Estimated by a model fitted to DFT

Within surrogate r2SCAN+rVV10, a cubic SiGe(110)/cubic Mg2Si(110) junction is found to have a work of separation (WoS) of 1.8 J/m².

a tetragonal Ir3Si(001)/cubic Th(100) junction was studied in surrogate r2SCAN+rVV10, where its work of separation (WoS) equals 4.8 J/m².

Fm-3m Pd(110) on P63/mmc AgCoO2(0001) was studied in surrogate r2SCAN+rVV10 (remark: this method failed a lab check: work of separation), where its work of separation (WoS) equals 2.8 J/m².

Within surrogate r2SCAN+rVV10, a cubic Co2FeAl(111)/rhombohedral RbHoSe2(0001) junction (remark: this method failed a lab check: work of separation) is found to have a work of separation (WoS) of 0.4 J/m².

Within surrogate r2SCAN+rVV10, a tetragonal AgYTe2(001)/cubic Lu2Ti2O7(100) junction is found to have a work of separation (WoS) of 1.1 J/m².

an orthorhombic CaPtO3(110)/monoclinic InTaO4(110) junction was studied in surrogate r2SCAN+rVV10, where its work of separation (WoS) equals 2.8 J/m².

a cubic CoGa(110)/hexagonal LaCu2(10-11) junction was studied in surrogate r2SCAN+rVV10, where its work of separation (WoS) equals 2.6 J/m².

Within surrogate r2SCAN+rVV10, a tetragonal Mo5Ge3(100)/hexagonal Pd2Ge(10-10) junction is found to have a work of separation (WoS) of 2.8 J/m².

Within surrogate r2SCAN+rVV10, Pm-3m TmIn3(110) on Pmmn Ag3Sn(001) is found to have a work of separation (WoS) of 1.6 J/m².

F-43m BAs(100) on P42/mnm TiO2(110) was studied in surrogate r2SCAN+rVV10, where its work of separation (WoS) equals 0.9 J/m².

Within surrogate r2SCAN+rVV10, a rhombohedral Ni3C(01-12)/hexagonal Ti2AlN(0001) junction is found to have a work of separation (WoS) of 5.2 J/m².

a tetragonal ZnIn2Se4(100)/cubic C(100) junction was studied in surrogate r2SCAN+rVV10, where its work of separation (WoS) equals 1.5 J/m².